Machine-learning estimates for possibly hypothetical materials

When Cd3MgSe4 [I-42m] is calculated with ML-r²SCAN, the electronic permittivity by r2SCAN is 5.73.
When ScSnF7 [P21212] is calculated with ML-HSE06, on the structure from r2SCAN, the electronic permittivity in HSE06 is 2.24.
We ran ML-r²SCAN on InF₃ [No. 182] and found that its electronic permittivity by r2SCAN is 2.23.
We ran ML-HSE06 on Ge₃SeO₂ [No. 1] and found that its electronic permittivity is 7.22.
We ran ML-HSE06 on Gd₅O₄(ZrO₃)₂Cl₃ [No. 12] and found that its electronic permittivity is 3.74.
We ran ML-r2SCAN and r2SCAN+rVV10 on Ba₃Se₂S [No. 15] and found that its electronic permittivity is 4.69.
We ran ML-r²SCAN on C2H7N5O4 [P21/c] and found that its electronic permittivity is 2.69.
We ran ML-HSE06 on Cd(HSO₄)₂ [No. 14] and found that its electronic permittivity is 2.42.
When CrI₂Br [No. 12] is calculated with ML-HSE06, the electronic permittivity is 5.18.
We ran ML-HSE06 on K₂Sn(NH₂)₆ [No. 147] and found that its electronic permittivity is 2.68.
We ran ML-r²SCAN on CdSb2O6 [P42/mnm] and found that its electronic permittivity is 4.31.
When K₂TlNpO₆ [No. 225] is calculated with ML-r²SCAN, the electronic permittivity by r2SCAN is 5.08.
We ran ML-r²SCAN on CsCa₂Np₂Sb₂S₃O₉ [No. 12] and found that its electronic permittivity is 5.03.
When Ca₆Bi₃Sb₃Pd₂O₂₂ [No. 148] is calculated with ML-HSE06, the electronic permittivity is 4.82.
We ran ML-r2SCAN+rVV10 and HSE06 on HgSnCl₄ [No. 15] and found that its electronic permittivity is 4.16.
When Rb₄Ca₆O₇F₈ [No. 4] is calculated with ML-r²SCAN, the electronic permittivity is 2.44.
We ran ML-r²SCAN on Sr₇Zn₄Ga₆Te₅S₁₅ [No. 5] and found that its electronic permittivity by r2SCAN is 5.65.
When CdAl₂SiAs₄ [No. 82] is calculated with ML-HSE06, the electronic permittivity is 9.4.
We ran ML-r2SCAN+U and HSE06 on AsFePO₄ [No. 62] and found that its electronic permittivity is 3.35.
When ordered Na₀.₇₅Li₀.₂₅H [No. 1] is calculated with ML-HSE06, the electronic permittivity is 2.82.
When ZnCr₂ZrSe₆ [No. 8] is calculated with ML-HSE06, the electronic permittivity is 9.7.
When BaMg₂O₃ [No. 164] is calculated with ML-r²SCAN, the electronic permittivity by r2SCAN is 3.85.
We ran ML-HSE06 on Ra₂OF₂ [No. 137] and found that its electronic permittivity is 2.75.
We ran ML-HSE06 on CaMoO₄ [No. 186] and found that its electronic permittivity is 3.01.
We ran ML-HSE06, on the structure from r2SCAN+rVV10 on CaGeN2 [I-42d] and found that its electronic permittivity in HSE06 is 4.96.
When InSnBr₃ [No. 161] is calculated with ML-HSE06, the electronic permittivity is 4.66.
We ran ML-HSE06 on Ba₄Ga₂Bi₂Br₂O₉ [No. 1] and found that its electronic permittivity is 3.68.
We ran ML-r²SCAN on Cs₅SnP₃ [No. 12] and found that its electronic permittivity by r2SCAN is 5.88.
When Ga₂SiTe [No. 122] is calculated with ML-r²SCAN, the electronic permittivity by r2SCAN is 12.2.
We ran ML-r²SCAN on BaHgCr₂O₈ [No. 148] and found that its electronic permittivity is 4.21.
We ran ML-HSE06 on TlCuHfSe3 [Pnma] and found that its electronic permittivity is 8.9.
When LiYS₂ [No. 164] is calculated with ML-HSE06, the electronic permittivity is 5.13.